## Ta₁₄AlGa₂Ni₃Mo₁₀ (Cmmm, #65)
ML-r2SCAN results
estimated band gap: 0.00 eV

## Ba2Pd4ZnMg3 (P-4m2)
ML-r2SCAN results
estimated band gap: 0.00 eV

## Li₂Sr₂HfSe₅ (lithium strontium hafnium selenide) (C2/m, #12)
ML-r2SCAN results
estimated band gap: 1.14 eV

## CaLa₃Co₂Ti₂P₂N₆ (P4mm, #99)
ML-r2SCAN results
estimated band gap: 0.00 eV